Approximate values from a learned model for materials that may not exist (not simulated directly)

ML-r²SCAN with HSE06's shift gives amorphous Ge24Te48Se28 (remark: a learned potential made the glass; this method failed a lab check) an estimated Tauc-plot optical bandgap of 0.87 eV.
ML-r²SCAN with HSE06's shift gives amorphous Si0.6In0.4O1.45N0.24 (remark: a learned potential made the glass; this method failed a lab check) an estimated Tauc-plot optical bandgap of 3.67 eV.
ML-r²SCAN with HSE06's shift gives amorphous SiO2-B2O3-HfO2 (molar ratio 58:23.5:18.5) (remark: a learned potential made the glass; this method failed a lab check) an estimated Tauc-plot optical bandgap of 6.56 eV.
ML-r²SCAN with HSE06's shift predicts that amorphous SnO2-SiO2-Ga2O3-In2O3 (molar ratio 70.7:20.7:4.9:3.8) (remark: a learned potential made the glass; this method failed a lab check) has an estimated Tauc-plot optical bandgap of 2.70 eV.
ML-r²SCAN with HSE06's shift predicts that amorphous SrO-B2O3-SiO2 (molar ratio 61.7:23.5:14.8) (remark: a learned potential made the glass; this method failed a lab check) has an estimated Tauc-plot optical bandgap of 5.87 eV.
ML-r²SCAN with HSE06's shift gives amorphous Sn57Si7Se23Te13 (remark: a learned potential made the glass; this method failed a lab check) an estimated Tauc-plot optical bandgap of 0.30 eV.
ML-r²SCAN with HSE06's shift gives amorphous B2O3-K2O-SiO2 (molar ratio 52.7:25.9:21.4) (remark: a learned potential made the glass; this method failed a lab check) an estimated Tauc-plot optical bandgap of 6.71 eV.
ML-r²SCAN with HSE06's shift predicts that amorphous Sb27Ge8Sr35Se30 (remark: a learned potential made the glass; this method failed a lab check) has an estimated Tauc-plot optical bandgap of 1.36 eV.
ML-r²SCAN with HSE06's shift gives amorphous HfO2-Sc2O3 (molar ratio 86.4:13.6) (remark: a learned potential made the glass; this method failed a lab check) an estimated Tauc-plot optical bandgap of 5.45 eV.
ML-r²SCAN with HSE06's shift gives amorphous Se52Te34Si14 (remark: a learned potential made the glass; this method failed a lab check) an estimated Tauc-plot optical bandgap of 0.98 eV.
ML-r²SCAN with HSE06's shift predicts that amorphous Te90Ba6Ga4 (remark: a learned potential made the glass; this method failed a lab check) has an estimated Tauc-plot optical bandgap of 0.59 eV.
ML-r²SCAN with HSE06's shift gives amorphous Ta2O5-ZrO2-HfO2 (molar ratio 60:35.2:4.8) (remark: a learned potential made the glass; this method failed a lab check) an estimated Tauc-plot optical bandgap of 4.71 eV.
ML-r²SCAN with HSE06's shift gives amorphous Al52Ca34C14 oxide (remark: a learned potential made the glass; this method failed a lab check) an estimated Tauc-plot optical bandgap of 5.69 eV.
ML-r²SCAN with HSE06's shift predicts that amorphous Se80S13Ga7 (remark: a learned potential made the glass; this method failed a lab check) has an estimated Tauc-plot optical bandgap of 1.42 eV.
ML-r²SCAN with HSE06's shift predicts that amorphous Ti0.51Ca0.49O1.04N0.31 (remark: a learned potential made the glass; this method failed a lab check) has an estimated Tauc-plot optical bandgap of 3.74 eV.
ML-r²SCAN with HSE06's shift gives amorphous SnO2-In2O3-WO3-ZnO (molar ratio 46.9:11.7:23.5:17.9) (remark: a learned potential made the glass; this method failed a lab check) an estimated Tauc-plot optical bandgap of 3.35 eV.
ML-r²SCAN with HSE06's shift predicts that amorphous SiO2-SrO-La2O3 (molar ratio 81.5:12.7:5.8) (remark: a learned potential made the glass; this method failed a lab check) has an estimated Tauc-plot optical bandgap of 6.61 eV.
ML-r²SCAN with HSE06's shift gives amorphous Ge59Te16Ir16Zn9 oxide (remark: a learned potential made the glass; this method failed a lab check) an estimated Tauc-plot optical bandgap of 3.96 eV.
ML-r²SCAN with HSE06's shift predicts that amorphous B38Na23Ge23Si16 oxide (remark: a learned potential made the glass; this method failed a lab check) has an estimated Tauc-plot optical bandgap of 5.51 eV.
ML-r²SCAN with HSE06's shift predicts that amorphous Ta2O5-ZnO-Ga2O3-WO3 (molar ratio 34.8:46.8:7.1:11.3) (remark: a learned potential made the glass; this method failed a lab check) has an estimated Tauc-plot optical bandgap of 4.46 eV.
ML-r²SCAN with HSE06's shift predicts that amorphous SiO2-Al2O3-ZrO2-B2O3 (molar ratio 57.1:12.5:23.8:6.5) (remark: a learned potential made the glass; this method failed a lab check) has an estimated Tauc-plot optical bandgap of 5.80 eV.
ML-r²SCAN with HSE06's shift gives amorphous Y2O3-B2O3-MgO-TiO2 (molar ratio 27.8:22.6:31.6:18) (remark: a learned potential made the glass; this method failed a lab check) an estimated Tauc-plot optical bandgap of 4.54 eV.
ML-r²SCAN with HSE06's shift predicts that amorphous Al2O3-Nb2O5-Sc2O3 (molar ratio 60:26:14) (remark: a learned potential made the glass; this method failed a lab check) has an estimated Tauc-plot optical bandgap of 4.50 eV.
ML-r²SCAN with HSE06's shift gives amorphous Ta2O5-TeO2 (molar ratio 60:40) (remark: a learned potential made the glass; this method failed a lab check) an estimated Tauc-plot optical bandgap of 4.27 eV.